{"formula": "Ba2CrCo4BiO13", "sg": "C2/m", "xc": "ML-r2SCAN+U", "vibrational contribution to the free energy at 1000 K [meV/atom]": -205}
{"formula": "V2NbTe6", "sg": "#12", "xc": "ML-r2SCAN+rVV10", "largest local spin moment inside an integration sphere [Bohr magnetons]": 1.7}